# Properties predicted by machine learning (not calculations)

| crystal | space group | system | theory | remark | result |
|---|---|---|---|---|---|
| amorphous Hf73Ga27 oxynitride with 18% N | - | - | ML-r2SCAN+rVV10 | a learned potential made the glass | ΔE_form -3.0 eV per atom |
| Sc4Mg3B | P4/mmm, tetragonal | (104)-oriented surface | ML-PBEsol | - | workfunction 3.7 eV |
| amorphous In60Si23Pb17 oxide | - | - | ML-r2SCAN+rVV10 | a learned potential made the glass | ρ 6.2 g/cm^3 |
| interface of β-Al1.25Ga0.75O3 with β-Al1.5Ga0.5O3, (001) orientation, at the in-plane lattice constant of β-Al0.75In0.25GaO3 | - | - | an ML model of a dielectric-dependent hybrid+SOC | this method failed a lab check | conduction band step from β-Al1.25Ga0.75O3 to β-Al1.5Ga0.5O3 0.2 eV |
| bilayer Li3TeO3(OH) | - | - | ML-r2SCAN+rVV10 | this method failed a lab check | interfacial work of separation 0.29 J m-2 |
| Sm2Zn14Ga14O39 | P1, triclinic | - | ML-r2SCAN | - | clamped-ion permittivity ε∞ computed with the r2SCAN functional 3.9 |
| AgGaO3 | Pmma | - | ML-r2SCAN | - | predicted band-gap energy 0.3 eV |
| silicon-antimony-tellurium-selenium glass (7 at.% Si, 21 at.% Sb, 51 at.% Te and 21 at.% Se) | - | - | an ML model of a learned potential | - | ρ 5.3 g/cm^3 |